Properties predicted by machine learning for real and hypothetical materials:

With an ML model of the study of adsorption in HSE06 (starting from r²SCAN's structures), we obtain for a (1 3 2) slab of In3AlSc5N9 (space group No. 31) a HSE06 adsorption energy of S of -1.1 eV.